Rough figures, taken from calculations and perturbed at random.

Next is the Al0.25Ga0.75N/GaN(0001) heterostructure with an interfacial N atom replaced by P (2.85 x 10^14 cm^-2), where approximate HSE06 puts the ΔE_seg (Al0.25Ga0.75N bulk → interface) at about -0.3 eV.
Approximate HSE06 puts the ΔE_seg (Si0.25Ge0.75 bulk → interface) for Ga in place of Ge or Si at the interface of Ge on Si0.25Ge0.75(001) (1.59×10¹⁴ per cm²) (remark: the alloy is an ordered stand-in) at about 0.0 eV.
If approximate HSE06 is used for As- or P-site O at the In0.5Ga0.5P-on-GaAs(001) interface (1.56 x 10^14 cm^-2), the resulting ΔE_seg (GaAs bulk → interface) is -0.54 eV.
If approximate HSE06 is used for interstitial Cu at the In0.25Ga0.75As/GaAs(001) interface (1.56 x 10^14 cm^-2), the resulting ΔE_seg (In0.25Ga0.75As bulk → interface) is about 0.1 eV.
